Estimates from a network trained on simulations (not calculations)

With ML-r2SCAN+rVV10, we obtain for PbSe(111) on top of MgWO₄(010) (remark: this method failed a lab check) a work of separation of 0.3 J/m².
Calculations on a neutral antimony vacancy in Ti₂Sb (P4₂/mnm, #136) (antimony chemical potential at its upper limit) with ML-DFT (r2SCAN) yield a defect formation energy of 4.0 eV.
Calculations on La₂(CN₂)₃ (R-3c, #167) with ML-hybrid DFT (HSE06) yield an electronic permittivity of 3.4.
Calculations on ZnBe₃Te₄ (Pnma, #62) (temperature: 300) with ML-r2SCAN+rVV10 yield a mean lattice thermal conductivity with one isotope of each element at 300 K by the Boltzmann equation in r2SCAN of 18 W/(m K).
With an ML model of the study of adsorption in HSE06+D4 (starting from r2SCAN's structures), we obtain for the (111) surface of La3In4Pd4Au2 (Pmm2) an adsorption energy of OH by HSE06+D4 of -1.5 eV.
Calculations on AgMnSe₂ (P-3m1, #164) with ML-DFT (r2SCAN) yield a plasma frequency of 3.1 eV.
Calculations on AlYMgIn (F-43m, #216) with ML-DFT (r2SCAN) yield a bulk modulus of 62 GPa.
With ML-DFT (r2SCAN), we obtain for an isolated In impurity in platinum (Fm-3m, #225) a heat of solution from its element of -1.7 eV.
With ML-r2SCAN with HSE06's shift, we obtain for non-crystalline B-Si-Y-O (cation ratio B:Si:Y = 44:31:25) (remark: a learned potential made the glass; this method failed a lab check) a predicted Tauc gap of 6.7 eV.
Calculations on the junction between LaAl₀.₇₅Sc₀.₂₅O₃ and KTa₀.₅Nb₀.₅O₃, strained to K₀.₅Ag₀.₅Ta₀.₇₅Sb₀.₂₅O₃ (001) with an ML model of a dielectric-dependent hybrid with spin–orbit coupling (remark: this method failed a lab check) yield a hole barrier from the first layer into the second of 0.0 eV.
Calculations on a-Al₂O₃ with a crystalline YMo overlayer, with 4.5 O/nm² at the interface with ML-DFT (r2SCAN) (remark: a learned potential made the glass; this method failed a lab check) yield an effective work function of 3.2 eV.
With ML-r2SCAN with HSE06 band edges, we obtain for WN on a CdZnTe₂(110) substrate (remark: this method failed a lab check) an electron barrier of 0.5 eV.